According to ML-r²SCAN, Cu3VS4 in P-43m, cubic has a shear modulus of 28 GPa. At the ML-LDA level, TlK in P63/mmc, hexagonal shows a predicted Eg of 0.0 eV. According to ML-r²SCAN, a (10-2) slab of LaGd3S6 in P21/m, monoclinic has a VBM depth below vacuum of 6.1 eV. According to ML-r2SCAN+rVV10 with HSE06 band edges, cubic aluminum phosphide (100) with a cubic titanium nickel tin (110) overlayer has a VBM of TiNiSn relative to AlP of 1.0 eV. At the ML-r²SCAN level, U3SmB24 in Im-3m, cubic shows a ΔEf of -0.5 eV per atom. According to ML-HSE, a substitutional sulfur impurity at the fluorine site in BaZnAsF in P4/nmm, tetragonal (remark: further charges may be stable) has a (0/-) CTL above the VBM of 0.1 eV. At the ML-r2SCAN with HSE06 band edges level, Si vacancy in Al2SiS5 in C2/c (remark: further charges may be stable) shows a (+/0) CTL above the VBM of 1.0 eV. According to ML-r2SCAN+rVV10 with HSE06 band edges, α-cristobalite-type silica(111) covered by bismuth(0001) has a Schottky barrier to the conduction band of 4.8 eV. According to ML-HSE, a substitutional aluminum impurity at the silicon site in CdSiSbAs in Cc, monoclinic (remark: further charges may be stable) has a (0/-) CTL above the VBM of 0.0 eV. According to ML-r2SCAN+D3, amorphous Si0.14Sb0.09S0.77 (remark: a learned potential made the glass) has a formation energy of -0.3 eV per atom. At the ML-r²SCAN level, Nb2O2(CN2) in P-3m1, trigonal (at 300 K) shows a κ_lat without phonon-isotope scattering of 10 W/(m K). According to an ML model of the study of adsorption in HSE06+D4 (starting from r2SCAN's structures), the (013) surface of Mo5N4 in Pnma has an energy change on nitrogen adsorption using the HSE06 hybrid functional with Grimme's D4 dispersion of -1.6 eV. According to ML-r²SCAN, the F–N exchange defect in Mg2NF in Fd-3m, cubic (charge: 0) has an antisite pair formation energy (nearby sites) of 2.2 eV. According to ML-r2SCAN+rVV10 with HSE06 band edges, cubic lutetium oxide (110) with a monoclinic strontium metaniobate (010) overlayer has a VBM of SrNb2O6 relative to Lu2O3 of -0.6 eV. According to ML-r2SCAN+rVV10 with HSE06 band edges, magnesium carbonate (10−14) covered by ruthenium aluminide (110) has a Schottky barrier to the conduction band of 2.7 eV. According to ML-r²SCAN, Mg3Te7P6Rh6O42 in C2/c, monoclinic (at 300 K) has a κ_lat without phonon-isotope scattering of 3.0 W/(m K).